# Values estimated by a neural network for possibly hypothetical materials (not first-principles results)

We ran ML-r2SCAN meta-GGA on La8Pd4O21 (P63cm, hexagonal) and found that its formation energy from the elements is -2.50 eV/atom. When Be2PN3 (Cmc21, orthorhombic) is calculated with ML-r2SCAN meta-GGA, the formation energy from the elements is -1.14 eV/atom. When Te2O5 (C2, monoclinic) is calculated with ML-r²SCAN+rVV10, the formation energy from the elements is -1.01 eV/atom. When TaFeRhIr (I-4m2) is calculated with ML-r2SCAN meta-GGA, the formation energy from the elements is -0.47 eV/atom.